# A fitted model's guesses for possibly hypothetical materials

Formula	Space group	Functional	Polaron binding energy for holes [meV]
Sr$_2$HgZrS$_5$	#36	ML-r2SCAN	68
KSrI$_3$	#62	ML-r2SCAN+rVV10 and r2SCAN	97
Li$_4$LuTaO$_8$	#88	ML-r2SCAN	358
ZnGa4Sb4S	R3m	ML-r2SCAN	4.6
La$_2$SeOF$_2$	#99	ML-r2SCAN	163
KSm$_3$SiS$_7$	#173	ML-r2SCAN	82
CaLaCuSeS$_2$	#63	ML-r2SCAN	73
yttrium vanadate	#88	ML-r2SCAN	290
ZnGaBiTe$_3$Se	#1	ML-r2SCAN+rVV10 and r2SCAN	14.5
NaBiSiS$_4$	#74	ML-r2SCAN+rVV10 and r2SCAN	79
CaSn$_3$O$_4$	#190	ML-r2SCAN	87
germanium ditelluride	#1	ML-r2SCAN+rVV10 and r2SCAN	5.5